Formula & Space group & Method & Poisson's ratio (μ) \\
\hline
YIn2Ni2Pd3Pt & R3m & ML-r2SCAN meta-GGA & 0.361 \\
Ge2Nb2O7 & C2/m & ML-r2SCAN+U & 0.309 \\
Mo6In2MnUSe6S5 & Cmcm & ML-r2SCAN meta-GGA & 0.263 \\
W3TaSe8 & Pmm2 & ML-r2SCAN+rVV10 & 0.229 \\
LaCaSi & P6_3/mmc & ML-r2SCAN meta-GGA & 0.240 \\
Sn3TaO & Pm-3m & ML-r2SCAN meta-GGA & 0.330 \\
Ti5CuN6 & C2/m & ML-r2SCAN meta-GGA & 0.252 \\
GaLa3N & Pm-3m & ML-r2SCAN meta-GGA & 0.239 \\
Pt2Ca8P & C2/m & ML-r2SCAN meta-GGA & 0.306 \\
InAg2CaF8 & P2/m & ML-r2SCAN meta-GGA & 0.341 \\
Sn3ZnGa4 & I4/mmm & ML-r2SCAN meta-GGA & 0.426 \\
GaCd7Te2 & P4/mnc & ML-r2SCAN meta-GGA & 0.362 \\
Pd6Ag2AlCa24 & P3m1 & ML-r2SCAN meta-GGA & 0.319 \\
AlIr5As2 & Immm & ML-r2SCAN meta-GGA & 0.336 \\
C6H8N2O6 & C2/c & ML-r2SCAN meta-GGA & 0.293 \\
IrPd2Ge10 & Pbam & ML-r2SCAN meta-GGA & 0.291 \\
TaNi3Pt4 & I4/mmm & ML-r2SCAN meta-GGA & 0.312 \\
RbTeF5 & Pnma & ML-r2SCAN meta-GGA & 0.295 \\
Cr2Mg5La & Immm & ML-r2SCAN meta-GGA & 0.247 \\
Al2Sc3 & P-3m1 & ML-r2SCAN+rVV10 & 0.240 \\
Pd5Cu & P4/mmm & ML-r2SCAN meta-GGA & 0.360 \\
Ru4TaAl3 & P4/mmm & ML-r2SCAN meta-GGA & 0.275 \\
Ti4MnPd5 & P4/mmm & ML-r2SCAN meta-GGA & 0.335 \\
URbO3Br & P2_1/m & ML-r2SCAN meta-GGA & 0.267 \\
Sc2Pt5Ga & Cmmm & ML-r2SCAN meta-GGA & 0.353 \\
ZnNbSc3HfN6 & C2/m & ML-r2SCAN meta-GGA & 0.233 \\
AlZn4Au3Ba2 & P-4m2 & ML-r2SCAN meta-GGA & 0.387 \\
PtAg3SbTe4 & P6_3/mmc & ML-r2SCAN+rVV10 & 0.381 \\
Bi2RhSc6 & P-62m & ML-r2SCAN meta-GGA & 0.280 \\
hafnium nitride bromide & R-3m & ML-r2SCAN+rVV10 & 0.277 \\
CoAu2Ca2O2S2 & I4/mmm & ML-r2SCAN meta-GGA & 0.327 \\
La9Hf2Te8P12Au12 & P23 & ML-r2SCAN+rVV10 & 0.320 \\